Estimated by a model fitted to DFT

| crystal | functional | remark | work of separation [J/m²] |
|---|---|---|---|
| P6/mmm NbAu2(10-11) on Pm-3m SrMg(100) | ML-predicted r2SCAN+rVV10 | - | 2.6 |
| P63/mmc Zn(0001) on Pnma TcP3(100) | ML-predicted r2SCAN+rVV10 | this method failed a lab check: work of separation | 1.2 |
| Fm-3m NdTe(100) on P-421m BaS3(001) | ML-predicted r2SCAN+rVV10 | this method failed a lab check: work of separation | 1.1 |
| tetragonal GeO2(100)/CsGeI3(11-20) | ML-predicted r2SCAN+rVV10 | - | 0.3 |
| Mo3Te4(11-20)/MoP2(111) | ML-predicted r2SCAN+rVV10 | - | 0.9 |
| Ti3AlC(111)/HfTe2(0001) | ML-predicted r2SCAN+rVV10 | - | 1.4 |
| Cc Ga2Se3(010) on R-3m Sr2NI(10-11) | ML-predicted r2SCAN+rVV10 | - | 0.6 |
| P42/mnm MoO2(001) on Pm-3m Ca3BiN(100) | ML-predicted r2SCAN+rVV10 | this method failed a lab check: work of separation | 2.1 |
| Rh(111) deposited on Li-ended γ-LiAlO2-structured LiAlO2(101) | ML-predicted r2SCAN+rVV10 | this method failed a lab check: a work of adhesion's change between two substrates | 0.8 |
| Cu3Au(111) deposited on Al-ended γ-LiAlO2-structured LiAlO2(101) | ML-predicted r2SCAN+rVV10 | this method failed a lab check: a work of adhesion's change between two substrates | 1.1 |
| Cu(111) deposited on Al-ended 312 MAX-structured Ti3AlC2(0001) | ML-predicted r2SCAN+rVV10 | this method has passed no lab check, and failed one on pairs that react | 3.2 |
| Ti2O(10-10)/BaPd(010) | ML-predicted r2SCAN+rVV10 | - | 2 |